Machine-learning estimates, not calculations

Within estimated HSE06, an extra Ga atom between lattice sites as a nearest neighbour of the Nb-on-Zn substitution in InGaZnO4 in P2/m (an ordered alloy) is found to have a binding energy for E_F pinned at mid-gap of -2.18 eV.
Within estimated HSE06, interstitial Cl beside C replacing an Al atom in wurtzite AlN in P63mc is found to have a binding energy (positive if they attract) (Fermi level at mid-gap) of 2.07 eV.
Within ML-predicted HSE06, a complex of Zn in place of one Ge atom and a V_Ge vacancy in germanium is found to have a binding energy of the -1 complex of 1.28 eV.
The Al_Zn-Ba_Zn complex in wurtzite ZnO in P63mc was studied in surrogate HSE06, where its binding energy (positive if they attract) (Fermi level at mid-gap) equals 0.14 eV.
Within ML-estimated HSE06, a complex of calcium on the lanthanum site and gallium replacing an aluminum atom in rhombohedral LaAlO3 in R-3c is found to have a binding energy (positive if they attract) (Fermi level at mid-gap) of -0.01 eV.
Within estimated HSE06, a vacancy of Si next to interstitial Ni in silicon is found to have a binding energy (positive if they attract) (Fermi level at mid-gap) of 1.34 eV.
Within ML-estimated HSE06, Y substituting for Hf as a nearest neighbour of Ta substituting for Zr in Hf0.5Zr0.5O2 in hafnia's polar orthorhombic form, with Hf and Zr in alternate (001) planes is found to have a defect-pair binding energy for Ta_Zr(-3) + Y_Hf(-1) → Ta_Zr–Y_Hf(-4) of -0.25 eV.
Within ML-predicted HSE06, Ag at a Si site beside an Ag_Ge substitution in SiGe, ordered as zinc blende (the real alloy is random) is found to have a binding energy (positive if they attract) (Fermi level at the valence band's top) of 1.11 eV.
Within surrogate HSE06, a nearest-neighbor pair of a Zr_Y substitution and Cu replacing an Y atom in cubic Y2O3 in Ia-3 is found to have a binding energy (positive if they attract) (Fermi level at the conduction band's bottom) of 0.07 eV.
Within ML-HSE, the vanadium interstitial adjacent to a lattice vacancy in cubic diamond (carbon) is found to have an association energy for Fermi level at the conduction band minimum (positive if bound) of 7.22 eV.
Within estimated HSE06, the B_Si-N_i complex in 3C-SiC is found to have a complex binding energy, B_Si(0) + N_i(+1) → B_Si–N_i(+1) of 2.78 eV.
Within ML-estimated HSE06, a single Re atom replacing Mo next to interstitial Cl in 2H-MoS2 in P63/mmc is found to have a binding energy of the pair in charge state +1 of 0.24 eV.
Within estimated HSE06, S on O's site next to Ti on Hf's site in polar orthorhombic HfO2 is found to have a complex binding energy with E_F at the conduction band's bottom of 0.36 eV.
Within ML-estimated HSE06, the nearest-neighbour configuration of Cu substituting for Al and substitutional In on the Al site in θ-Al2O3 is found to have a defect-pair binding energy for Cu_Al(-2) + In_Al(0) → Cu_Al–In_Al(-2) of 0.09 eV.
The nearest-neighbour pair of the H_i defect and an extra K atom between lattice sites in zinc-blende GaP in F-43m was studied in ML-HSE06, where its complex binding energy, H_i(+1) + K_i(+1) → H_i–K_i(+2) equals -0.15 eV.
Within ML-estimated HSE06, the Ga_Ti-P_O complex in anatase TiO2 is found to have a charge-conserving binding energy for Ga_Ti(-1) + P_O(+5) → Ga_Ti–P_O(+4) of 1.42 eV.